Surrogate-model predictions

| Crystal | Space group | Case | Functional | E<sub>bind</sub> (positive means attraction) for (Be<sub>Hf</sub>–C<sub>O</sub>)<sup>×</sup> from Be<sub>Hf</sub>′′ + C<sub>O</sub><sup>••</sup> [eV] |
|---|---|---|---|---|
| monoclinic HfO<sub>2</sub> | No. 14 | C atom occupying an O lattice site complexed with a Be atom occupying a Hf lattice site | ML-predicted HSE06 | 3.34 |